Estimates, from a fitted model

# ML-estimated highest phonon frequency [THz]; ML-estimated average atomic volume [Å³ per atom]
Li2P2NiO7 = 35.5 10.83
LiAsCl6 = 11.7 24.0
Al3Si2Te6 (P-31c) = 15.7 30.1
Sr4SiN4 = 27.2 17.88
MnAl0.5Sc4.5O8 = 21.6 11.65
Ti0.95Ni0.05TaO4 = 25.2 11.36
Y0.5La1.5MnNiO6Pb0.1 = 20.0 11.67
Sm2Mo3P6Pb3O30 = 36.2 13.53
Ce3AlC = 11.9 25.5
HgI0.5Br0.5 = 6.37 32.6
Pb0.7Mn0.3Se = 4.36 26.6
ReBrN = 25.5 18.83
PtN = 20.0 11.74
KFeTiO4 = 25.3 14.95
Cl2GaFeO4 = 25.2 16.57
La5Rh3Ga = 5.58 25.9